Surrogate-model predictions

1. tetragonal HfO2(100) on top of cubic CaO(100): ML-predicted r2SCAN+rVV10 ideal work of separation (W_sep) 1.92 J m⁻²
2. cubic ZnGa2O4(110) on top of orthorhombic Sc2Te3(001): ML-predicted r2SCAN+rVV10 ideal work of separation (W_sep) 1.19 J m⁻²
3. marcasite-type CuSe2(001) on top of tetragonal GeO2(110): ML-predicted r2SCAN+rVV10 (remark: this method failed a lab check: work of separation) ideal work of separation (W_sep) 0.86 J m⁻²
4. Fm-3m Au(100) on Pm-3m PaIr3(100): ML-predicted r2SCAN+rVV10 ideal work of separation (W_sep) 3.59 J m⁻²
5. Cmcm ZrSi2(001) on P-6m2 WC(10-11): ML-predicted r2SCAN+rVV10 ideal work of separation (W_sep) 3.56 J m⁻²
6. Cmcm FeAl6(001) on Pnma TcP3(100): ML-predicted r2SCAN+rVV10 (remark: this method failed a lab check: work of separation) ideal work of separation (W_sep) 2.22 J m⁻²
7. cubic Cu3Au(100) on top of orthorhombic SrH2(100): ML-predicted r2SCAN+rVV10 (remark: this method failed a lab check: work of separation) ideal work of separation (W_sep) 1.64 J m⁻²
8. bcc K(111) on top of rhombohedral Ge4As2Te7(0001): ML-predicted r2SCAN+rVV10 (remark: this method failed a lab check: work of separation) ideal work of separation (W_sep) 0.84 J m⁻²
9. TiAl(101) on MgTiO3(10−14): ML-predicted r2SCAN+rVV10 (remark: this method failed a lab check: a work of adhesion's change between two substrates) separation work 1.67 J m⁻²
10. cubic YN(100) on top of orthorhombic ZnSb(100): ML-predicted r2SCAN+rVV10 ideal work of separation (W_sep) 0.56 J m⁻²
11. tetragonal WB(001) on top of trigonal SrMg2As2(0001): ML-predicted r2SCAN+rVV10 (remark: this method failed a lab check: work of separation) ideal work of separation (W_sep) 1.3 J m⁻²
12. D03 Fe3Si(111) on top of monoclinic TaSb2(001): ML-predicted r2SCAN+rVV10 ideal work of separation (W_sep) 3.88 J m⁻²
13. orthorhombic LaScO3(100) on top of cubic SrTiO3(110): ML-predicted r2SCAN+rVV10 ideal work of separation (W_sep) 2.91 J m⁻²
14. rhombohedral PdCoO2(01-12) on top of tetragonal GeO2(100): ML-predicted r2SCAN+rVV10 (remark: this method failed a lab check: work of separation) ideal work of separation (W_sep) 1.33 J m⁻²
15. orthorhombic TiSi(210) on top of fcc Pt(111): ML-predicted r2SCAN+rVV10 ideal work of separation (W_sep) 4.3 J m⁻²
16. β-W(110) on top of tetragonal NbTe4(100): ML-predicted r2SCAN+rVV10 ideal work of separation (W_sep) 2.32 J m⁻²
17. cubic FeNi3(100) on top of hexagonal NbSi2(10-11): ML-predicted r2SCAN+rVV10 ideal work of separation (W_sep) 4.85 J m⁻²
18. cubic GaP(111)A on top of trigonal BaMg2P2(0001): ML-predicted r2SCAN+rVV10 ideal work of separation (W_sep) 1.15 J m⁻²
19. hexagonal Be(10-11) on top of cubic SrMg(110): ML-predicted r2SCAN+rVV10 ideal work of separation (W_sep) 1.89 J m⁻²
20. cubic V3Ge(100) on top of fcc Rh(111): ML-predicted r2SCAN+rVV10 ideal work of separation (W_sep) 5.19 J m⁻²
21. zircon-type GdVO4(110) on top of hexagonal NaO(0001): ML-predicted r2SCAN+rVV10 ideal work of separation (W_sep) 1.01 J m⁻²
22. cubic Fe(110) on top of antifluorite Li2O(111): ML-predicted r2SCAN+rVV10 (remark: this method failed a lab check: work of separation) ideal work of separation (W_sep) 0.58 J m⁻²
23. P4/mmm PdHg(101) on I4/mcm CuAl2(101): ML-predicted r2SCAN+rVV10 ideal work of separation (W_sep) 2.56 J m⁻²
24. cubic Co2MnGa(100) on top of cubic RbGeI3(100): ML-predicted r2SCAN+rVV10 (remark: this method failed a lab check: work of separation) ideal work of separation (W_sep) 1.57 J m⁻²
25. Pnma PrScO3(001) on F-43m BP(110): ML-predicted r2SCAN+rVV10 ideal work of separation (W_sep) 1.7 J m⁻²
26. rhombohedral B6P(10-11) on top of cubic CsH(100): ML-predicted r2SCAN+rVV10 ideal work of separation (W_sep) 0.41 J m⁻²
27. cubic TbHg(100) on top of WC-type ZrTe(10-11): ML-predicted r2SCAN+rVV10 ideal work of separation (W_sep) 2.46 J m⁻²
28. tetragonal TiSb2(112) on top of cubic SrHg(100): ML-predicted r2SCAN+rVV10 ideal work of separation (W_sep) 1.8 J m⁻²
29. tetragonal Bi2O2Se(103) on top of cubic BaSnO3(110): ML-predicted r2SCAN+rVV10 ideal work of separation (W_sep) 1.04 J m⁻²
30. hexagonal Ti(10-10) on top of cubic CoO(100): ML-predicted r2SCAN+rVV10 (remark: this method failed a lab check: work of separation) ideal work of separation (W_sep) 2.77 J m⁻²
31. I4/m Nb5Te4(110) on P42/mnm SnO2(101): ML-predicted r2SCAN+rVV10 (remark: this method failed a lab check: work of separation) ideal work of separation (W_sep) 1.24 J m⁻²
32. cubic ZrMo2(111) on top of hexagonal Ru(0001): ML-predicted r2SCAN+rVV10 ideal work of separation (W_sep) 5.84 J m⁻²